- B₂CrRh₄Ge₃ (space group P4̄m2, #115): ML-DFT-r2SCAN unscreened plasma frequency 2.4 eV
- K₃AcNb₂O₈ (space group P1, #1): ML-DFT-r2SCAN conduction-band effective mass 0.9 m₀
- LiSc4S5 (space group I4/m), (100) surface: ML-DFT-r2SCAN workfunction 2.8 eV
- largely disordered CuNb in contact with HfO₂, with 7 O/nm² at the interface: ML-DFT-r2SCAN (remark: a learned potential made the glass; this method failed a lab check) effective metal work function 4.5 eV